Mn$_{2}$SnSe$_{6}$ (P3, #143) was studied in ML-r²SCAN+rVV10, where its predicted energy gap equals 0.00 eV.

Within ML-r²SCAN+rVV10, AlSn8C8N (P-1) is found to have a predicted energy gap of 0.00 eV.